Calculated results with some random noise added

approximate HSE06 predicts that the Cl_O-V_O complex in sapphire (Al2O3) has a (+2/+1) level measured from the valence band maximum of 3.73 eV. approximate HSE06 gives a vacancy on the silicon site paired with an O_i interstitial in 4H-SiC (P63mc) (remark: v_Si–O_i can rearrange into a lower defect; v_Si can rearrange into a lower defect) a binding energy associated with v_Si(0) + O_i(+1) → v_Si–O_i(+1) of 3.42 eV.